K2C3S3N3H (Cmcm) by ML-r²SCAN → bulk elastic modulus 15.7 GPa